Chapter 3 focuses on Be2Mn (P63/mmc), with an ML-estimated lattice constant a of 4.373 ångströms.
Chapter 3 focuses on K0.81Cu0.19 (R-3m), with an ML-estimated lattice constant a of 6.179 ångströms.